At the ML-r2SCAN+rVV10 level, Hg3Si2S2 in I4_1/amd shows a crystallographic density Dx of 7.31 g cm⁻³.
According to ML-r2SCAN, La2SiCl2 in P-3m1 has a magnetic moment of 0.000 μB/atom.
According to ML-r2SCAN, GaMnCrW in F-43m has an average interband ε₂ between 800 and 2500 nm of 17.6.
At the ML-r2SCAN+rVV10 level, Cd(0001) on TiAl-ended Ti3AlN(001) (antiperovskite structure) (remark: this method failed a lab check) shows an angle of contact of 0 °.
According to ML-r2SCAN, Sn2RuSr in Cmcm has a S-wave velocity VS of 2.13 km s⁻¹.
At the ML-r2SCAN level, Tl4GePd3O12F4 in P1 shows a hole DOS mass mdh of 5.2 m0.
According to ML-r2SCAN, MnFr2SiSe4 in Pmn2_1 has an electron effective mass along c of 1.08 m0.
According to ML-r2SCAN, YCo16Cu12Ag8Rh2 in I4/mmm has an imaginary dielectric function ε2 (interband only) at 1.5 eV of 24.6.